Approximate values from a learned model for known or invented materials (not simulated directly)

According to ML-r2SCAN meta-GGA, Rb2GeF6 (P63mc) has a static ε$_{r}$ of 5.41.
According to ML-r2SCAN and r2SCAN+rVV10, BAlTe$_{3}$ (Ama2) has a static ε$_{r}$ of 9.1.
At the ML-r2SCAN+U and HSE06 level, CuFe$_{2}$F$_{8}$·2H$_{2}$O (P-1) shows a static ε$_{r}$ of 7.0.
According to ML-r2SCAN meta-GGA, Mg$_{4}$Ge$_{2}$SeS$_{7}$ (Cm) has a static ε$_{r}$ of 8.1.